Properties predicted by machine learning:

ML-r2SCAN with HSE06 band edges gives a dicobalt phosphide/AlGaAs2(001) Schottky junction (remark: this method failed a lab check) an electron injection barrier of 1.0 eV.

ML-r2SCAN with HSE06 band edges predicts that Ti2In5 on Si(001), with segregated Ir (remark: this method failed a lab check) has an electron injection barrier of 0.5 eV.

ML-r2SCAN with HSE06 band edges gives a NbCrN/AlGaN2(0001) Schottky junction (remark: this method failed a lab check) an electron injection barrier of 1.4 eV.

ML-r2SCAN with HSE06 band edges predicts that Mo2N on InGaAs2(001) (remark: this method failed a lab check) has an electron injection barrier of -0.1 eV.